Machine-learned estimates follow: all values approximate what the named method would give, and none is a calculation or measurement. Some random noise has been added.

For O on Si's site next to interstitial Ni in zinc-blende SiGe (F-43m, an ordered alloy), the ML-HSE binding energy of the complex for neutral pair from neutral constituents (isolated defects minus complex) is about 1.34 eV.
Based on ML-HSE, the pairing energy (> 0 is attractive) for neutral pair from neutral constituents for the Cu(Ge)–Alᵢ complex in zincblende SiGe (F4̄3m, ordered arrangement of the alloy atoms) is estimated at about 3.19 eV.
What does ML-HSE give for the interstitial trapping energy of a single tungsten interstitial held at the C4V complex in Si (remark: all defects neutral)? 2.54 eV.
Using ML-HSE, we find that the binding energy (positive if they attract) (between neutral defects) for Be on Ge's site next to Sn on Si's site in zinc-blende SiGe (F-43m, an ordered alloy) is about 0.2 eV.
The value we adopt for the ML-HSE total neutral-cluster binding energy of a monovacancy with one S and three Mg substituted in its first shell in diamond cubic Si (Fd3̄m, cubic) is 7.1 eV.
Checked the ML-HSE pair binding energy (neutral defects, > 0 is attractive) for a defect pair of a substitutional Sr dopant and a substitutional vanadium dopant in Ge and got about 2.6 eV.
With ML-HSE, the capture energy (drop in energy on adding one neutral interstitial to the neutral cluster) for the defect in diamond-cubic Ge (Fd-3m) made by adding one oxygen atom in an interstitial position to a complex of one vacancy and one B on adjoining lattice sites is about 2.24 eV.
Note on an interstitial gold atom added to a dopant-vacancy complex of composition Al4V in Ge: trapping energy (energy released when the neutral cluster binds one more neutral interstitial) with ML-HSE is 4.5 eV.
With ML-HSE, the complex binding energy (energy released on pairing) for neutral defects for Hf on Si's site next to Pd on Si's site in zinc-blende SiGe (F-43m, an ordered alloy) is about 0.96 eV.
Within ML-HSE, the pairing energy for neutral defects (energy released on pairing) for the Be–O complex (Be_Si–O_i) in diamond cubic Si (Fd-3m) comes to 1.1 eV.
Note that the ML-HSE interstitial-to-cluster binding energy for one tungsten atom in an interstitial position trapped by a vacant site bordered by one As in substitutional positions in diamond cubic Si (Fd-3m) (remark: all defects neutral) is 3.02 eV.
The ML-HSE prediction for the binding energy (positive if they attract) (between neutral defects) of the fluorine-palladium pair (F<sub>i</sub>–Pd<sub>Ge</sub>) in α-germanium is 0.9 eV.
